Estimated by a model fitted to DFT

We ran surrogate HSE06 hybrid DFT on the beryllium-aluminum pair (Be_Hf–Al_Hf) in monoclinic HfO2 and found that its binding energy ((Al_Hf-Be_Hf) (q = -1) formed from Al_Hf (q = -1) + Be_Hf (q = 0), isolated defects minus complex) is 1.17 eV.

We ran ML-predicted HSE06 hybrid DFT on a complex of vanadium in an interstitial position and a silicon self-interstitial in diamond cubic Si and found that its binding energy (neutral defects, isolated defects minus complex) is 2.46 eV.

When the nitrogen-sulfur pair (N_i–S_C) in 3C-SiC is calculated with ML-estimated HSE06 hybrid DFT, the binding energy (EF at the VBM, isolated defects minus complex) is -1.93 eV.

When Al on Si's site next to Ba on Si's site in α-quartz SiO2 (space group P3221) is calculated with estimated HSE06 hybrid DFT, the binding energy ((Al_Si-Ba_Si) (q = -1) formed from Al_Si (q = -1) + Ba_Si (q = 0), isolated defects minus complex) is 1.11 eV.